Estimated by a model fitted to DFT

crystal & system & method & remark & result \\
\hline
ZB InP & nearest-neighbor pair of an extra, interstitial indium atom and carbon on the phosphorus site & ML-estimated HSE06 & shallow levels aren't counted & transition level above valence band (+2/0) 0.84 eV \\
baddeleyite-type HfO2 & F replacing an O atom next to interstitial Cr & ML-predicted HSE06 & shallow levels aren't counted & transition level above valence band (+3/+2) 2.54 eV \\